Estimates, from a fitted model

For each compound: ML-estimated band-gap energy [eV]; ML-estimated volume per atom [Å³]; ML-estimated modulus of rigidity [gigapascals]
K2In4SiTeSe10: 2.1 29.6 11
Cr4GeMn2S10: 1.4 18.21 37
CoBiC2.96Sn0.04O9: 2.9 11.90 31
Cs4CaCl6: 7.5 36.6 8
Na2In2SiSe6: 2.6 27.9 11
CaPdMoO6: 1.7 12.59 46
Ag3PbSb3Se7: 0.69 25.1 18
Zn0.75Be0.25Se: 3.2 21.2 33